Surrogate-model predictions

When a film of YAg(110) (Pm-3m) on HgCdTe2(100) (P-4m2) [zincblende (110)] is calculated with surrogate r2SCAN+rVV10 (remark: this method failed a lab check: work of separation), the interfacial work of separation is 1.78 J/m². When a film of tin(100) (I4_1/amd) on cesium oxide (10-14) (R-3m) is calculated with surrogate r2SCAN+rVV10 (remark: this method failed a lab check: work of separation), the interfacial work of separation is 0.46 J/m². When a film of niobium nitride (10-10) (P-6m2) on V3S(110) (I-42m) is calculated with surrogate r2SCAN+rVV10, the interfacial work of separation is 3.45 J/m². We ran surrogate r2SCAN+rVV10 on a film of TiIr3(100) (Pm-3m) on Hf5Te4(110) (I4/m) and found that its interfacial work of separation is 2.79 J/m². We ran surrogate r2SCAN+rVV10 on a film of diiridium phosphide (100) (Fm-3m) on PdCoO2(0001) (R-3m) and found that its interfacial work of separation is 4.9 J/m². When Pm-3m SrTl(100) on Pnma SrHfO3(010) is calculated with surrogate r2SCAN+rVV10 (remark: this method failed a lab check: work of separation), the interfacial work of separation is 1.84 J/m². When a film of scandium trialuminide (110) (Pm-3m) on tin(100) (I4_1/amd) is calculated with surrogate r2SCAN+rVV10, the interfacial work of separation is 1.85 J/m². When a film of Rb2P3(111) (Fmmm) on germanium telluride (11-20) (R3m) is calculated with surrogate r2SCAN+rVV10, the interfacial work of separation is 0.49 J/m². When a film of iron platinum (100) (P4/mmm) on RbYS2(10-14) (R-3m) is calculated with surrogate r2SCAN+rVV10 (remark: this method failed a lab check: work of separation), the interfacial work of separation is 1.17 J/m². When a film of barium tungstate (101) (I4_1/a) on GST124(0001) (R-3m) is calculated with surrogate r2SCAN+rVV10, the interfacial work of separation is 0.27 J/m². When Cu(001) on Mo-ended Mo2B(001) (CuAl2 structure) is calculated with surrogate r2SCAN+rVV10 (remark: this method has passed no lab check, and failed one on pairs that react), the interfacial work of separation is 3.95 J/m². When a film of thallium(10-11) (P6_3/mmc) on tantalum nitride (100) (Fm-3m) is calculated with surrogate r2SCAN+rVV10, the interfacial work of separation is 1.04 J/m². We ran surrogate r2SCAN+rVV10 on P4/nmm NaMgAs(001) on R-3m NaLuS2(10-14) and found that its interfacial work of separation is 0.4 J/m². When Pnnm CuSe2(101) on I-42m Cu2CdGeTe4(001) is calculated with surrogate r2SCAN+rVV10 (remark: this method failed a lab check: work of separation), the interfacial work of separation is 0.57 J/m². When a film of NdZn(110) (Pm-3m) on dicalcium silicate (010) (Pnma) is calculated with surrogate r2SCAN+rVV10 (remark: this method failed a lab check: work of separation), the interfacial work of separation is 1.25 J/m². We ran surrogate r2SCAN+rVV10 on a film of PdHg(101) (P4/mmm) on tin telluride (110) (Fm-3m) (remark: this method failed a lab check: work of separation) and found that its interfacial work of separation is 1.01 J/m². We ran surrogate r2SCAN+rVV10 on a film of TaNi2(001) (I4/mmm) on CoSn(10-10) (P6/mmm) and found that its interfacial work of separation is 3.58 J/m². We ran surrogate r2SCAN+rVV10 on iron(110) deposited on tungsten carbide-type tantalum nitride (10−10) (remark: this method has passed no lab check, and failed one on pairs that react) and found that its interfacial work of separation is 3.08 J/m². When a film of NbIr(110) (P4/mmm) on antimony selenide (100) (Pnma) is calculated with surrogate r2SCAN+rVV10 (remark: this method failed a lab check: work of separation), the interfacial work of separation is 2.51 J/m². When a film of thorium monophosphide (100) (Fm-3m) on scandium oxysulfide (0001) (P6_3/mmc) is calculated with surrogate r2SCAN+rVV10 (remark: this method failed a lab check: work of separation), the interfacial work of separation is 0.85 J/m². We ran surrogate r2SCAN+rVV10 on P6222 NbSi2(0001) on P63/mmc SrCuAs(11-20) (remark: this method failed a lab check: work of separation) and found that its interfacial work of separation is 1.96 J/m². We ran surrogate r2SCAN+rVV10 on Im-3m W(100) on F-43m InP(100) (remark: this method failed a lab check: work of separation) and found that its interfacial work of separation is 3.64 J/m². We ran surrogate r2SCAN+rVV10 on a film of ruthenium aluminide (110) (Pm-3m) on ZrNi3(10-10) (P6_3/mmc) and found that its interfacial work of separation is 4.62 J/m². When C2/m Ni3Sn4(100) on P-3m1 Sc2C(01-11) is calculated with surrogate r2SCAN+rVV10, the interfacial work of separation is 2.98 J/m². We ran surrogate r2SCAN+rVV10 on Pm-3m YPt3(100) on Pca21 PtGeSe(010) (remark: this method failed a lab check: work of separation) and found that its interfacial work of separation is 2.3 J/m². When a film of YbPd(111) (Pm-3m) on Nb3Pt(111) (Pm-3n) is calculated with surrogate r2SCAN+rVV10, the interfacial work of separation is 3.33 J/m². We ran surrogate r2SCAN+rVV10 on a film of Pt2Ge3(100) (Pnma) on dititanium nitride (110) (P4_2/mnm) and found that its interfacial work of separation is 4.86 J/m². When a film of tungsten carbide (10-10) (P-6m2) on cobalt(111) (Fm-3m) is calculated with surrogate r2SCAN+rVV10, the interfacial work of separation is 5.05 J/m². We ran surrogate r2SCAN+rVV10 on a film of cobalt(111) (Fm-3m) on YIr2(110) (Fd-3m) and found that its interfacial work of separation is 3.67 J/m². We ran surrogate r2SCAN+rVV10 on P-6m2 ZrTe(10-10) on I-42d MgGeAs2(100) (remark: this method failed a lab check: work of separation) and found that its interfacial work of separation is 0.39 J/m². We ran surrogate r2SCAN+rVV10 on a film of ditellurium pentoxide (100) (P2_1) on yttrium orthosilicate (11-1) (C2/c) and found that its interfacial work of separation is 1.49 J/m². When P4132 Ta3Al2C(110) on P-4m2 InGaAs2(100) [zincblende (110)] is calculated with surrogate r2SCAN+rVV10 (remark: this method failed a lab check: work of separation), the interfacial work of separation is 2.18 J/m².